Compound; Symmetry; System; Method; Remark; Result
amorphous germanium-antimony-tellurium-sulfur (62 at.% Ge, 12 at.% Sb, 14 at.% Te and 12 at.% S); -; -; ML-r2SCAN+rVV10; a learned potential made the glass; formation energy relative to the pure elements 0.1 eV/atom
NiPt2In4; R-3m, #166; -; ML-DFT (r2SCAN); -; shear modulus 31 GPa
HgP2; Pn-3m, #224; interstitial Au atom; an ML model of the study of a defect (r2SCAN, against HSE06's band edges); further charges may be stable; defect formation enthalpy at mid-gap EF under the growth conditions most favourable to the defect 1.3 eV
Ba2Zn4Mo9O24; P-1, #2; -; ML-hybrid DFT (HSE06); -; ε_inf 5.5
Zr2CN(10-14); R-3m, #166; -; ML-RPBE; -; energy of hydrogen adsorption with the revised Perdew–Burke–Ernzerhof (RPBE) functional 0.2 eV
Y2Lu3Ga5O15; F-43m; -; ML-r2SCAN, quasi-harmonic to first order; -; mean linear thermal expansion coefficient at 300 K from r2SCAN 8 ppm/K
CaMg14CuO16; I4/mmm, #139; -; ML-r2SCAN+U; -; predicted VBM–CBM gap 1.5 eV
amorphous Ni73Hf14Zr7Y6 oxide; -; -; ML-DFT (r2SCAN); a learned potential made the glass; εs 15
Mo in the Co matrix (T = 650 K); -; -; ML-DFT (r2SCAN); -; ΔG_seg (bulk → GB) -0.3 eV
Nd2CuPtO6; P2_1/c, #14; Pt-on-Cu antisite defect; ML-hybrid DFT (HSE06); "further charges may be stable; 4f levels left out"; (0/−) level relative to the valence band maximum 2.1 eV
K3LiBe2H8; P-3m1, #164; -; ML-hybrid DFT (HSE06); -; predicted VBM–CBM gap 5.8 eV
Sb2O2(SrO3); Cmc21; (201) surface; ML-r2SCAN+rVV10; -; surface energy per unit area 0.8 J m⁻²
Na2ZnSiTeS3; Cm, #8; -; ML-r2SCANh; without LO-TO splitting; top zone-centre optical mode 521 cm⁻¹
ThNiSb; F-43m; (100) surface, from the bulk band edges; ML-hybrid DFT (HSE06); -; IP 4.0 eV
BaSrCd2Si2(101); P-42m, #111; -; ML-DFT (r2SCAN); -; surface energy per unit area 0.7 J m⁻²
Ca4Sc12CuAu7; Im-3m, #229; -; ML-r2SCAN+rVV10; -; plasma energy ħω_p 1.9 eV